At the ML-r2SCAN meta-GGA level, the Co-Rh-Zn compound CoRh3Zn2 (P4/mmm, No. 123) shows a daylight through a 10 nm film of 19.4 %.
At the ML-r2SCAN meta-GGA level, Sc2Pt5Al (Pbam) shows a daylight through a 10 nm film of 14.2 %.
According to ML-r2SCAN meta-GGA, the Zr-Ni-Pt-Cu compound ZrNiPtCu (Pmmm, No. 47) has a daylight through a 10 nm film of 12.2 %.
At the ML-r2SCAN meta-GGA level, the Ga-Pt compound GaPt3 (Pm-3m, No. 221) shows a daylight through a 10 nm film of 9.0 %.
According to ML-r2SCAN meta-GGA, YNiPdAs2 (yttrium nickel palladium arsenide) (P4/nmm, No. 129) has a daylight through a 10 nm film of 28.1 %.
At the ML-r2SCAN meta-GGA level, the Ti-Pt compound Ti2Pt (I4/mcm, No. 140) shows a daylight through a 10 nm film of 23.3 %.
According to ML-r2SCAN meta-GGA, the Sr-Mg-Ag compound SrMg6Ag2 (P4/mmm, No. 123) has a daylight through a 10 nm film of 26.5 %.
At the ML-r2SCAN meta-GGA level, Co4 Cr1 Mn2 Si3 Ta6 (P-3m1, No. 164) shows a daylight through a 10 nm film of 14.8 %.
At the ML-r2SCAN meta-GGA level, the Zn-Ru compound ZnRu (Imma, No. 74) shows a daylight through a 10 nm film of 13.7 %.
At the ML-r2SCAN meta-GGA level, Ag28 As23 Bi7 Ir2 La15 (I4/mmm, No. 139) shows a daylight through a 10 nm film of 27.1 %.
At the ML-r2SCAN meta-GGA level, the Hf-Co-Ga compound Hf3Co2Ga (P4/mmm, No. 123) shows a daylight through a 10 nm film of 20.9 %.
According to ML-r2SCAN meta-GGA, the Sr-Au-Pt compound SrAu6Pt (C2/m, No. 12) has a daylight through a 10 nm film of 29.6 %.
At the ML-r2SCAN+rVV10 level, Sr2PdGd3Bi4 (P-4m2) shows a daylight through a 10 nm film of 34.8 %.
According to ML-r2SCAN meta-GGA, the Sr-Ag-Ga-Au compound Sr2Ag4GaAu3 (P-4m2, No. 115) has a daylight through a 10 nm film of 39.0 %.
At the ML-r2SCAN meta-GGA level, Bi1 C4 Sc6 (Cmcm, No. 63) shows a daylight through a 10 nm film of 30.6 %.
At the ML-r2SCAN meta-GGA level, the La-Pt-Zn compound La5PtZn4 (P4/mmm, No. 123) shows a daylight through a 10 nm film of 24.1 %.